| Crystal | Space group | Functional | θD [K] |
|---|---|---|---|
| Mn₃NiAs₄ | Pm | ML-r²SCAN | 362 |